| formula | theory | remark | interfacial work of separation [J m⁻²] |
|---|---|---|---|
| bilayer TaPd2Cl3 | ML-r2SCAN+rVV10 | this method failed a lab check | 0.269 |